Properties predicted by machine learning for known or invented materials (not calculations).

Q: What does ML-r²SCAN+rVV10 give for GaK3Sc2Se6 (C2) (remark: without LO-TO splitting)?
A: The maximum zone-center phonon frequency (no LO-TO splitting) is 277 cm-1.

Task: estimate the ML-r²SCAN+rVV10 result for La20P3S2Se15 (P4/n).
Answer: estimated energy band gap 0.00 eV